Properties predicted by machine learning for possibly hypothetical materials.

Compound; Space group; Method; Interband ε2 (1.25 eV)
Ta4TiZn; C2/m; ML-r2SCAN; 37.4
Hf2ZrCu6; R-3; ML-r2SCAN; 36.0
Y3InPb2; Fmm2; ML-r2SCAN; 23.3
Ge4 Ir1 Pt3 Ta2; #115; ML-r2SCAN; 23.0
Ga5 Nb1 Ru6; #65; ML-r2SCAN; 11.7
Au5 Ir1; #8; ML-r2SCAN; 37.8
Dy2 La1 S2; #166; ML-r2SCAN; 20.1
Au2 Ca1 Cu4 Ga3 Ru3; #123; ML-r2SCAN; 28.8
Cr3 Re1 Zr2; #166; ML-r2SCAN; 43.8
As2 La1 Mg2; #1; ML-r2SCAN; 5.94
As1 La4 Se1 Te2; #10; ML-r2SCAN+rVV10; 4.24
Au4 Cu1 Ir2 La1 Y16; #6; ML-r2SCAN; 28.2